Task: estimate the ML-r2SCAN result for Sr<sub>23</sub>FeB<sub>6</sub>N<sub>22</sub> in No. 146 (300 K).
Answer: lattice thermal diffusivity 0.80 mm²/s

Task: estimate the ML-r2SCAN+U result for CrNbO<sub>5</sub> in No. 15 (300 K).
Answer: lattice thermal diffusivity 2.07 mm²/s

Q: What does ML-r2SCAN give for rhombohedral WNbBa2N5 in No. 166 (300 K)?
A: The lattice thermal diffusivity is 1.66 mm²/s.

Task: estimate the ML-r2SCAN+U result for Fe2PtS5 in C2/c (at 300 K).
Answer: lattice thermal diffusivity 2.67 mm²/s